Within ML-r2SCAN+rVV10 with HSE06 band edges, Pm-3m Pd3Sn(100) on Fd-3m ZnGa2O4(100) (remark: this method failed a lab check) is found to have an n-type SBH of 1.00 eV.

Within ML-r2SCAN+rVV10 with HSE06 band edges, I41md NbAs(001) on Fm-3m SrS(100) (remark: this method failed a lab check) is found to have an n-type SBH of 0.37 eV.

Within ML-r2SCAN+rVV10 with HSE06 band edges, C2/m TaAs2(20-1) on P21/m PbTi3O7(001) (remark: this method failed a lab check) is found to have an n-type SBH of 0.86 eV.

Fm-3m ScSb(100) on P6/mmm Li3N(10-10) was studied in ML-r2SCAN+rVV10 with HSE06 band edges (remark: this method failed a lab check), where its n-type SBH equals 0.76 eV.

Within ML-r2SCAN+rVV10 with HSE06 band edges, the rhombohedral PdCoO2 (01-12)/tetragonal Sr2TiO4 (110) interface (remark: this method failed a lab check) is found to have an n-type SBH of 0.77 eV.

the fcc Pt (110)/rhombohedral GeTe (11-20) interface was studied in ML-r2SCAN+rVV10 with HSE06 band edges (remark: this method failed a lab check), where its n-type SBH equals 0.67 eV.

the hexagonal Ti (10-11)/orthorhombic RuGa2 (111) interface was studied in ML-r2SCAN+rVV10 with HSE06 band edges (remark: this method failed a lab check), where its n-type SBH equals 0.79 eV.

the cubic ScAl3 (110)/orthorhombic ScAlN2 (100) [wurtzite (11-20)] interface was studied in ML-r2SCAN+rVV10 with HSE06 band edges (remark: this method failed a lab check), where its n-type SBH equals 1.64 eV.

Ccce AuSn4(110) on Pmn21 Cu2MgSiSe4(110) was studied in ML-r2SCAN+rVV10 with HSE06 band edges (remark: this method failed a lab check), where its n-type SBH equals 1.15 eV.

the fcc Au (111)/rhombohedral RbErO2 (10-14) interface was studied in ML-r2SCAN+rVV10 with HSE06 band edges (remark: this method failed a lab check; 4f levels left out), where its n-type SBH equals 3.28 eV.

the orthorhombic Zr2Se (100)/cubic SiC2N4 (111) interface was studied in ML-r2SCAN+rVV10 with HSE06 band edges (remark: this method failed a lab check), where its n-type SBH equals 2.30 eV.

Within ML-r2SCAN+rVV10 with HSE06 band edges, Pm-3m SmRh(110) on P42/mnm GeO2(110) (remark: this method failed a lab check; 4f levels left out) is found to have an n-type SBH of 0.17 eV.

Within ML-r2SCAN+rVV10 with HSE06 band edges, the cubic LaS (100)/cubic CeO2 (110) interface (remark: this method failed a lab check) is found to have an n-type SBH of 0.77 eV.

Within ML-r2SCAN+rVV10 with HSE06 band edges, the fcc Au (110)/tetragonal Cu2ZnSnSe4 (100) interface (remark: this method failed a lab check) is found to have an n-type SBH of 0.28 eV.

the hexagonal Hf (0001)/cubic ZnGa2O4 (110) interface was studied in ML-r2SCAN+rVV10 with HSE06 band edges (remark: this method failed a lab check), where its n-type SBH equals 0.28 eV.

Within ML-r2SCAN+rVV10 with HSE06 band edges, P63/mmc La(0001) on F-43m ZnS(100) (remark: this method failed a lab check) is found to have an n-type SBH of 1.23 eV.

Within ML-r2SCAN+rVV10 with HSE06 band edges, the TiSi2 (111) [Fddd]/tetragonal Ba2CaWO6 (101) interface, fit 3 (remark: this method failed a lab check) is found to have an n-type SBH of 1.08 eV.

the cubic SrPd2 (100)/wurtz-stannite Cu2HgSiS4 (010) interface was studied in ML-r2SCAN+rVV10 with HSE06 band edges (remark: this method failed a lab check), where its n-type SBH equals 0.53 eV.

the fcc Al (111)/hexagonal CaAgP (10-10) interface was studied in ML-r2SCAN+rVV10 with HSE06 band edges (remark: this method failed a lab check), where its n-type SBH equals -0.01 eV.

Within ML-r2SCAN+rVV10 with HSE06 band edges, Pnma NiGe(001) on R-3m Bi2Se3(0001) (remark: this method failed a lab check) is found to have an n-type SBH of -0.86 eV.

the tetragonal TiH2 (112)/tetragonal Ba4As2O (001) interface was studied in ML-r2SCAN+rVV10 with HSE06 band edges (remark: this method failed a lab check), where its n-type SBH equals -0.07 eV.

P-6m2 MoP(0001) on I41/amd ScVO4(100) was studied in ML-r2SCAN+rVV10 with HSE06 band edges (remark: this method failed a lab check), where its n-type SBH equals 0.39 eV.

the tetragonal Hf2Ge (112)/SiO2 (101) [I-42d] interface, fit 2 was studied in ML-r2SCAN+rVV10 with HSE06 band edges (remark: this method failed a lab check), where its n-type SBH equals 2.54 eV.

the L12 CuAu3 (111)/monoclinic BiO2 (100) interface was studied in ML-r2SCAN+rVV10 with HSE06 band edges (remark: this method failed a lab check), where its n-type SBH equals 0.50 eV.

the fcc Ni (100)/tetragonal BaTiO3 (100) interface was studied in ML-r2SCAN+rVV10 with HSE06 band edges (remark: this method failed a lab check), where its n-type SBH equals 0.26 eV.

Within ML-r2SCAN+rVV10 with HSE06 band edges, the orthorhombic ZrGe2 (010)/hexagonal MoSe2 (0001) interface (remark: this method failed a lab check) is found to have an n-type SBH of 0.41 eV.

Within ML-r2SCAN+rVV10 with HSE06 band edges, Pm-3m ScAl3(111) on Fd-3m C(111) (remark: this method failed a lab check) is found to have an n-type SBH of 4.23 eV.

Within ML-r2SCAN+rVV10 with HSE06 band edges, the tetragonal Nb5Se4 (110)/tetragonal Si3Ge (110) [diamond structure (100)] interface (remark: this method failed a lab check) is found to have an n-type SBH of 0.55 eV.

Within ML-r2SCAN+rVV10 with HSE06 band edges, the orthorhombic Nb2C (100)/hexagonal BN (0001) interface (remark: this method failed a lab check) is found to have an n-type SBH of 1.58 eV.

the tetragonal Zr2Ni (101)/hexagonal MoS2 (0001) interface was studied in ML-r2SCAN+rVV10 with HSE06 band edges (remark: this method failed a lab check), where its n-type SBH equals 0.61 eV.

Within ML-r2SCAN+rVV10 with HSE06 band edges, the hexagonal TaB2 (0001)/orthorhombic Zn2SnO4 (101) [spinel (111)] interface (remark: this method failed a lab check) is found to have an n-type SBH of -0.34 eV.

Within ML-r2SCAN+rVV10 with HSE06 band edges, the tetragonal TiAl (110)/hexagonal perovskite Ba5Nb4O15 (0001) interface (remark: this method failed a lab check) is found to have an n-type SBH of 0.38 eV.